Li3In7P8 (space group I-4m2) was studied in ML-r2SCAN, where its shear modulus of elasticity equals 31 GPa.

hexagonal LaCu2(0001) on a rhombohedral YOF(0001) substrate was studied in ML-r2SCAN+rVV10 with HSE06 band edges (remark: this method failed a lab check), where its n-SBH equals 1.9 eV.

Within ML-r2SCAN+rVV10, amorphous Al79Zr12Hf6La3 oxide (remark: a learned potential made the glass) is found to have a density of 4.1 g/cm^3.

Within ML-r2SCAN, the (120) surface plane of LaSc6Al2In5 (space group P-4) is found to have a surface energy per unit area of 1.2 J/m².

Within ML-r2SCAN, a dilute Si solute in Nb (space group Im-3m) is found to have a solution energy E_sol (elemental solute reference) of -1.1 eV.

Within ML-r2SCAN+rVV10, bilayer Ti2PTe2 (remark: this method failed a lab check) is found to have a work of separation of 0.37 J/m².

the Ni(Sr) alloy at 750 K was studied in ML-r2SCAN, where its free energy of grain boundary segregation equals -2.2 eV.

Within ML-r2SCAN+U, KSrFeWO6 (space group P21) is found to have a shear modulus of elasticity of 76 GPa.